Approximate values from a learned model

Q: What does ML-r²SCAN give for the (11-1) surface of Cu2ZnPbSe3S in Cm?
A: The surface formation energy is 0.36 J m⁻².

Task: estimate the ML-r²SCAN result for the CuS8Ti4(110) surface in F-43m.
Answer: surface formation energy 0.47 J m⁻²

Task: estimate the ML-r2SCAN+rVV10 result for the AsInKSbZn(001) surface in Pnma.
Answer: surface formation energy 0.52 J m⁻²

Q: What does ML-r²SCAN give for the (010) surface of Ag2HgGeTeS3 in Pc?
A: The surface formation energy is 0.24 J m⁻².

Task: estimate the ML-r²SCAN result for the HfO6Pt2(010) surface in Cmmm.
Answer: surface formation energy 1.36 J m⁻²

Q: What does ML-r²SCAN give for the Al4FeY(130) surface in Cmcm?
A: The surface formation energy is 1.40 J m⁻².

Q: What does ML-r²SCAN give for the O13V6(111) surface in Fmmm?
A: The surface formation energy is 0.67 J m⁻².

Task: estimate the ML-r2SCAN+rVV10 result for the (1-10) surface of C13H16AgBrN2 in P-1.
Answer: surface formation energy 0.11 J m⁻²